Estimates for ideal, clean interfaces

According to estimated r2SCAN+rVV10, RuB$_2$(110) [Pmmn] with a Mg(0001) [P6$_3$/mmc] overlayer has a work of separation per unit area of 2.64 J m⁻².
According to estimated r2SCAN+rVV10, ScPd$_3$(110) [Pm$\bar{3}$m] with a Mg(0001) [P6$_3$/mmc] overlayer has a work of separation per unit area of 3.2 J m⁻².
According to estimated r2SCAN+rVV10, P6/mmm SrPd5(10-10) on Fm-3m Co2FeAl(111) has a work of separation per unit area of 3.74 J m⁻².
According to estimated r2SCAN+rVV10, Ag(110) [Fm$\bar{3}$m] with an Y$_5$Si$_3$(0001) [P6$_3$/mcm] overlayer has a work of separation per unit area of 2.5 J m⁻².
At the estimated r2SCAN+rVV10 level, P63/mmc C(0001) on R-3m CuAlO2(01-12) (remark: this method failed a lab check: work of separation) shows a work of separation per unit area of 0.36 J m⁻².
According to estimated r2SCAN+rVV10, CdSnP$_2$(110) [I$\bar{4}$2d] with a MnO$_2$(100) [P4$_2$/mnm] overlayer has a work of separation per unit area of 1.21 J m⁻².
According to estimated r2SCAN+rVV10, HgCdTe$_2$(001) [P$\bar{4}$m2] [zincblende (100)] with a TiAlN$_2$(001) [P4/mmm] [rock salt (100)] overlayer (remark: this method failed a lab check: work of separation) has a work of separation per unit area of 1.09 J m⁻².
According to estimated r2SCAN+rVV10, NdCd(100) [Pm$\bar{3}$m] with a VIr$_3$(111) [Pm$\bar{3}$m] overlayer has a work of separation per unit area of 3.8 J m⁻².
At the estimated r2SCAN+rVV10 level, Cu(100) [Fm$\bar{3}$m] with an YSi(111) [Cmcm] overlayer shows a work of separation per unit area of 2.45 J m⁻².
At the estimated r2SCAN+rVV10 level, BeO(10$\bar{1}$0) [P6$_3$mc] with a MoP(10$\bar{1}$1) [P$\bar{6}$m2] overlayer (remark: this method failed a lab check: work of separation) shows a work of separation per unit area of 1.55 J m⁻².
According to estimated r2SCAN+rVV10, Zr$_2$Si(211) [I4/mcm] with a MnAl(001) [P4/mmm] overlayer has a work of separation per unit area of 3.57 J m⁻².
According to estimated r2SCAN+rVV10, P63/mcm Zr5Al3C(10-11) on R-3m RbYS2(10-14) (remark: this method failed a lab check: work of separation) has a work of separation per unit area of 1.2 J m⁻².
According to estimated r2SCAN+rVV10, Pt(001) on top of KMgF$_3$(110) (cubic perovskite type) (remark: this method failed a lab check: a work of adhesion's change between two substrates) has an interface separation energy of 0.55 J m⁻².
According to estimated r2SCAN+rVV10, SrHg(110) [Pm$\bar{3}$m] with a LaS(100) [Fm$\bar{3}$m] overlayer has a work of separation per unit area of 0.82 J m⁻².
At the estimated r2SCAN+rVV10 level, Fm-3m Cu(110) on P63/mmc Tc(10-11) shows a work of separation per unit area of 3.95 J m⁻².
At the estimated r2SCAN+rVV10 level, RbDyS$_2$(0001) [R$\bar{3}$m] with an AlP(111)A [F$\bar{4}$3m] overlayer shows a work of separation per unit area of 0.29 J m⁻².
According to estimated r2SCAN+rVV10, Ti$_2$AlN(10$\bar{1}$0) [P6$_3$/mmc] with a FePd(001) [P4/mmm] overlayer has a work of separation per unit area of 3.67 J m⁻².
According to estimated r2SCAN+rVV10, Pm-3m LuMg(111) on Fm-3m HfB12(111) has a work of separation per unit area of 4.74 J m⁻².
According to estimated r2SCAN+rVV10, W$_5$Si$_3$(101) [I4/mcm] with a Re(10$\bar{1}$1) [P6$_3$/mmc] overlayer has a work of separation per unit area of 5.03 J m⁻².
At the estimated r2SCAN+rVV10 level, KCl(100) [Fm$\bar{3}$m] with a LaGa$_2$(10$\bar{1}$2) [P6/mmm] overlayer (remark: this method failed a lab check: work of separation) shows a work of separation per unit area of 0.48 J m⁻².
According to estimated r2SCAN+rVV10, LaCuO$_2$(11$\bar{2}$0) [R$\bar{3}$m] with a NaF(100) [Fm$\bar{3}$m] overlayer has a work of separation per unit area of 0.49 J m⁻².
At the estimated r2SCAN+rVV10 level, Zn(0001) on top of ThO$_2$(111) (fluorite type) (remark: this method failed a lab check: a work of adhesion's change between two substrates) shows an interface separation energy of 0.6 J m⁻².
According to estimated r2SCAN+rVV10, Ti(0001) on top of GaPO$_4$(01$\bar{1}$2) (berlinite type) (remark: this method failed a lab check: a work of adhesion's change between two substrates) has an interface separation energy of 2.73 J m⁻².
According to estimated r2SCAN+rVV10, LaPt$_2$(100) [Fd$\bar{3}$m] with a Li(100) [Im$\bar{3}$m] overlayer has a work of separation per unit area of 2.12 J m⁻².